{"compound": "La2Ru2Al", "space_group": "#193", "method": "ML-r²SCAN", "interband ε2 at 1.25 eV": 33.0}
{"compound": "Sr6BaSb2", "space_group": "#8", "method": "ML-r2SCAN+rVV10", "estimated band gap including spin-orbit coupling [eV]": 0.01}
{"compound": "MoP (10-10) [P-6m2]/Bi2O3 (10-1) [P21/c]", "method": "ML-r2SCAN+rVV10 with HSE06 band edges", "remark": "this method failed a lab check", "p-type Schottky barrier [eV]": 1.81}
{"compound": "La4GeSiSe2", "space_group": "#74", "method": "ML-r2SCAN+rVV10", "elastic anisotropy (universal index)": 1.06}
{"compound": "Na2HfSe2S", "space_group": "#12", "method": "ML-r2SCAN and HSE06", "refractive index (RI)": 2.34}
{"compound": "MgInGa14", "space_group": "#38", "method": "ML-r²SCAN", "DOS(EF) [per eV per atom]": 0.363}
{"compound": "Ti5Pd4", "space_group": "#139", "method": "ML-r²SCAN", "elastic stiffness constant C33 [GPa]": 201}
{"compound": "glassy 53.8Nb2O5·23.1TiO2·16.9TeO2·6.2SiO2", "method": "ML-r2SCAN+rVV10", "remark": "a learned potential made the glass", "mean bond length [Å]": 1.941}
{"compound": "HfYC", "space_group": "P3m1", "method": "ML-r²SCAN", "imaginary part of the dielectric function at 633 nm": 9.4}
{"compound": "Cs2GeCl4", "space_group": "#62", "method": "ML-HSE", "estimated smallest direct gap including spin–orbit coupling (SOC) [eV]": 4.50}
{"compound": "HfGaSn", "space_group": "#63", "method": "ML-r²SCAN", "interband ε2 at 5 eV": 12.2}
{"compound": "Y2Ni4AlSi3", "space_group": "#115", "method": "ML-r²SCAN", "volume-specific absorption cross-section σ_abs/V of a small sphere in H₂O (700–1350 nm) [μm²/μm³]": 7.69}